Estimates, from a fitted model

For each compound: ML-estimated relative permittivity; ML-estimated formation energy [eV atom⁻¹]; ML-estimated energy gap [eV]; ML-estimated Debye temperature [K]
Sr₃LaNb₂.₇Ta₀.₃O₁₂ (R3̄m): 38.9 -3.30 4.18 420
GeC (germanium carbide): 10.1 0.12 2.58 741
Bi₄Ge₁.₄₈Si₁.₅₂O₁₂ (I4̄3d): 19.7 -1.92 4.01 344
As₁.₉₂P₀.₀₈O₅: 9.1 -1.40 4.02 489
Y4As5O13 (P-1): 11.3 -2.61 3.82 378
KBaMnO₄: 12.9 -2.29 1.96 305
KTa₀.₇Nb₀.₃O₃: 430 -2.90 3.33 485
Ba₆YScB₆O₁₈: 11.1 -3.24 5.61 406
TbVZn₂Se₂O₁₀: 10.2 -1.98 3.15 328
Sr3AlErO6: 15.1 -3.43 5.61 434
BSi: 13.9 -0.07 1.36 909
SrZr(SiO₃)₃: 8.0 -3.36 6.59 558
BaPdO₁₂Cl₄: 5.0 -0.55 2.71 210
K₄Mn₃Cl₉I: 7.5 -1.85 4.52 214
Ca₂CuGe₂O₇: 11.5 -2.33 3.21 367
NaNbZnO₄: 13.0 -2.45 3.83 425
Ba₆Nb₄SnS₁₈: 27.0 -1.62 1.58 249
YTiTaO₅.₆₄N₀.₃₆: 36.3 -3.30 3.02 481
ScC₄BrO₁₀: 5.8 -1.64 4.87 307
Eu₃NbAs₃O: 18.2 -1.66 0.70 221
LuFe₀.₉Co₀.₁O₃: 25.5 -2.81 1.91 442
Zn₂W₃O₈: 13.1 -1.95 1.81 415
Zn₂FeNO₂ (Cmc2₁): 12.0 -1.14 1.89 403
Li₃PB₀.₀₅₇Ho₀.₀₁₉O₄.₁₁₅: 6.0 -2.72 8.00 643